Properties predicted by machine learning for known or invented materials (not first-principles results):

- cubic Cu1 S3 Te1 Tl1 [No. 198]: ML-r2SCAN+rVV10 (remark: without LO-TO splitting) maximum zone-center phonon frequency (no LO-TO splitting) 386 cm^-1
- YPd2 [C2/m]: ML-DFT-r2SCAN (remark: without LO-TO splitting) maximum zone-center phonon frequency (no LO-TO splitting) 189 cm^-1
- orthorhombic Bi2 Mn1 O8 Rh1 [No. 65]: ML-r2SCAN+U (remark: without LO-TO splitting) maximum zone-center phonon frequency (no LO-TO splitting) 656 cm^-1
- orthorhombic Mn2 O12 Sn1 Ti3 [No. 65]: ML-r2SCAN+U (remark: without LO-TO splitting) maximum zone-center phonon frequency (no LO-TO splitting) 814 cm^-1
- RaPa2S6 [Pnma]: ML-DFT-r2SCAN (remark: without LO-TO splitting) maximum zone-center phonon frequency (no LO-TO splitting) 380 cm^-1
- monoclinic Ag3 Li1 O4 [No. 10]: ML-DFT-r2SCAN (remark: without LO-TO splitting) maximum zone-center phonon frequency (no LO-TO splitting) 560 cm^-1
- Li2ScInS4 [C2]: ML-DFT-r2SCAN (remark: without LO-TO splitting) maximum zone-center phonon frequency (no LO-TO splitting) 353 cm^-1
- orthorhombic Cs1 Lu1 Te3 Zn1 [No. 63]: ML-r2SCAN+rVV10 (remark: without LO-TO splitting) maximum zone-center phonon frequency (no LO-TO splitting) 187 cm^-1
- cubic Ga1 Sr12 V3 [No. 221]: ML-DFT-r2SCAN (remark: without LO-TO splitting) maximum zone-center phonon frequency (no LO-TO splitting) 190 cm^-1
- CaP6N12Li4 [Cmce]: ML-DFT-r2SCAN (remark: without LO-TO splitting) maximum zone-center phonon frequency (no LO-TO splitting) 1275 cm^-1
- monoclinic Mg2 O18 Sc1 Si4 Te2 [No. 8]: ML-DFT-r2SCAN (remark: without LO-TO splitting) maximum zone-center phonon frequency (no LO-TO splitting) 1084 cm^-1
- monoclinic Rb₃Rh(Ca₂O₄)₂Cl₂·4H₂O [No. 12]: ML-DFT-r2SCAN (remark: without LO-TO splitting) maximum zone-center phonon frequency (no LO-TO splitting) 3775 cm^-1
- Co2PtS4 [Fd-3m]: ML-DFT-r2SCAN (remark: without LO-TO splitting) maximum zone-center phonon frequency (no LO-TO splitting) 407 cm^-1
- triclinic F11 Li1 O1 V4 [No. 1]: ML-r2SCAN+U (remark: without LO-TO splitting) maximum zone-center phonon frequency (no LO-TO splitting) 687 cm^-1
- tetragonal Ga1 Li1 Te2 [No. 122]: ML-r2SCAN+rVV10 (remark: without LO-TO splitting) maximum zone-center phonon frequency (no LO-TO splitting) 321 cm^-1
- orthorhombic Ba2 P2 Se1 Sr2 [No. 70]: ML-r2SCAN+rVV10 (remark: without LO-TO splitting) maximum zone-center phonon frequency (no LO-TO splitting) 245 cm^-1